Neural-network predictions for known or invented materials (not calculations):

Calculations on SrYPt<sub>2</sub>P<sub>2</sub> (space group P-3m1) with ML-DFT-r2SCAN yield a shear modulus of 49.0 GPa.